Approximate values: calculated results with some random noise added.

Approximate hybrid DFT (HSE06) puts the ΔE_m for 3D migration for Mg interstitial migration in silicon (Si) (q = +2) at 0.7 eV.
Checked the approximate DFT (r2SCAN) ΔE_m for migration in the (0 0 1) plane for Hf interstitial migration in yttrium oxyfluoride (YOF) (R-3m, No. 166, rhombohedral, q = +2, unpaired electrons: 2) (remark: If the spin changes on the way, to 0 unpaired electrons, the barrier in r2SCAN could be as low as 3.91 eV) and got 4.2 eV.
The approximate hybrid DFT (HSE06) value of the ΔE_m for migration in the (1 0 -1) plane for Hf migration by the vacancy mechanism in TiO2 (I41/amd, anatase, on Ti's site, paired with a vacancy of Ti, charge -4) (remark: The r2SCAN search in 216 sites also met a path whose top is at only about 2.3 eV) is about 3.19 eV.
Approximate hybrid DFT (HSE06) predicts the migration barrier along [0 1 0] for Br interstitial migration in alumina (Al2O3) (C2/m, No. 12, θ-phase, q = -1) (remark: In r2SCAN a form with the displaced host atom further from the guest, or the host further rearranged, lies up to 0.5 eV below the lowest compact form) to be 1.0 eV.
Approximate DFT (r2SCAN) ΔE_m for 3D migration for Cl interstitial migration in indium phosphide (InP) (q = -1): 1.25 eV.
Turning to O interstitial migration in yttrium fluoride (YF3) (Pnma, No. 62, orthorhombic, q = -2), the approximate hybrid DFT (HSE06) ΔE_m for migration in the (1 0 0) plane amounts to about 1.01 eV.
The table lists the approximate hybrid DFT (HSE06) ΔE_m for 3D migration for Hf interstitial migration in carbon (C) (Fd-3m, No. 227, diamond-cubic, q = 0) as about 3.4 eV.
Note that the approximate DFT (r2SCAN) migration barrier along [0 0 1] for Pd interstitial migration in titanium dioxide (TiO2) (P42/mnm, No. 136, rutile, q = +2) is about 0.5 eV.
We report the approximate hybrid DFT (HSE06) migration barrier along [0 0 1] for Zr-vacancy-assisted migration of Zr-site Hf in zirconia (ZrO2) (P21/c, No. 14, monoclinic, q = -4) as 2.9 eV.
The approximate DFT (r2SCAN) data give the ΔE_m for 3D migration for Cl migration by the interstitial mechanism in Ge (Fd-3m, diamond-cubic, charge +1) as about 1.53 eV.
The approximate DFT (r2SCAN) result for the ΔE_m for 3D migration of Au interstitial migration in calcium fluoride (CaF2) (Fm-3m, No. 225, fluorite-type, q = +1) is about 0.17 eV.
Approximate DFT (r2SCAN) ΔE_m for migration in the (0 0 1) plane for Ge interstitial migration in tungsten disulfide (WS2) (P63/mmc, No. 194, bulk 2H, q = 0) (remark: r2SCAN's barrier changed by -0.12 eV from the smaller supercell to the larger, so it may not be converged in the cell's size): about 0.2 eV.
The approximate hybrid DFT (HSE06) data give the ΔE_m for 3D migration for H interstitial migration in ordered Si0.5Ge0.5 (F-43m, No. 216, ordered zinc-blende, q = +1) as about 0.53 eV.
For P migration by the vacancy mechanism in CdTe (F-43m, zinc-blende, on Te's site, paired with a vacancy of Te, charge +1), the approximate DFT (r2SCAN) ΔE_m for 3D migration is about 1.18 eV.
